Approximate values from a learned model for real and hypothetical materials:

When an amorphous SiO2–HfO2 dielectric stack incorporating a layer of Ra–Ce–O with cation fractions of 75% Ra and 25% Ce is calculated with ML-r²SCAN (remark: a learned potential made the glass; this method failed a lab check; the HfO2 is largely crystalline), the ΔVth is -0.909 V.
When mercury interstitial migration in cubic mercuric oxide (HgO) [Fm-3m] (ion charge: 2, path: the easiest) is calculated with ML-r2SCAN on a learned potential's paths, the diffusion barrier is 0.11 eV.